At the ML-r2SCAN level, Au<sub>6</sub>Rh<sub>2</sub>Sn<sub>8</sub>CoBe<sub>3</sub> in #7 shows an imaginary part of the dielectric constant due to interband transitions at 0.5 eV of 78. According to ML-r2SCAN, Sn<sub>2</sub>In<sub>3</sub>IrSc<sub>3</sub> in #189 has a SOC-corrected cohesive energy of 4.04 eV/atom. According to ML-r2SCAN, PdNiFe<sub>8</sub>Li<sub>2</sub>O<sub>16</sub> in #65 has a VB1–VB2 splitting in the spin channel of the VBM of 0.099 eV. According to ML-r2SCAN, CdMg<sub>3</sub>Te<sub>4</sub> in #215 has a largest longitudinal piezoelectric stress constant of 0.17 C/m². According to ML-r2SCAN+U, Ni<sub>3</sub>Ta<sub>2</sub>K<sub>4</sub>P<sub>6</sub>O<sub>25</sub> in #147 has a stiffness matrix element C<sub>11</sub> of 130 GPa. At the ML-r2SCAN level, Rh<sub>6</sub>Ni<sub>2</sub>Cu<sub>2</sub>Zn<sub>3</sub>Zr<sub>5</sub> in #187 shows an imaginary part of the dielectric constant due to interband transitions at 2 eV of 24.1. According to ML-r2SCAN, Zn<sub>2</sub>MgO<sub>3</sub> in #44 has a highest zone-centre LO frequency of 636 1/cm. According to ML-r2SCAN+rVV10 and r2SCAN, CuDySrTe<sub>2</sub>Se in #63 has a mean LO phonon frequency ω<sub>LO</sub> of 20.1 meV. According to ML-r2SCAN, Ca4Rh2PdGa in C2/m has an unscreened Drude plasma energy of 3.38 eV. At the ML-r2SCAN level, AlAuBaGe<sub>2</sub> in #107 shows an average volume per atom of 22.7 Å^3/atom. According to ML-r2SCAN+U, KLiZn2O3 in P42/mnm has a vibrational free energy at 298 K of 25 meV atom⁻¹. According to ML-r2SCAN+rVV10, InZnAgTe<sub>3</sub> in #8 has a phonon band center of 110 1/cm. According to ML-r2SCAN+rVV10, Tb7RhI12 in R-3 has an in-plane (ab) electron effective mass of 3.5 m₀. According to ML-r2SCAN+rVV10, an YN(100) [Fm-3m]/BeO<sub>2</sub>H<sub>2</sub>(011) [P2<sub>1</sub>2<sub>1</sub>2<sub>1</sub>] stack has an interface dipole potential of 0.15 eV. According to ML-r2SCAN, GaRu<sub>6</sub>Ca<sub>5</sub> in #71 has a sound velocity v<sub>T</sub> (shear mode) of 2.23 km/s. At the ML-r2SCAN level, U2W2C3 in C2/m shows an RMS Fermi velocity of 1.98 ×10⁵ m/s.